Learned estimates of DFT results for materials that may not exist (not calculations)

ML-DFT (r2SCAN) run on ZrTaMnRu [F-43m] finished: plasma frequency = 3.27 eV
ML-DFT (r2SCAN) run on Na4Pd2O [P4/nmm] finished: plasma frequency = 3.69 eV
ML-DFT (r2SCAN) run on SrCa₂Zn [P4mm, tetragonal] finished: plasma frequency = 3.85 eV
ML-DFT (r2SCAN) run on La₆MgSi₂ [Immm, orthorhombic] finished: plasma frequency = 1.46 eV
ML-DFT (r2SCAN) run on Hf₂Ti₃As₂ [P4/mmm, tetragonal] finished: plasma frequency = 3.02 eV
ML-DFT (r2SCAN) run on NiRh₄Al₅ [P4/mmm, tetragonal] finished: plasma frequency = 4.41 eV
ML-DFT (r2SCAN) run on TiMnSi₂ [Pnma, orthorhombic] finished: plasma frequency = 1.76 eV
ML-DFT (r2SCAN) run on LaCoIrGe2 [R3] finished: plasma frequency = 2.37 eV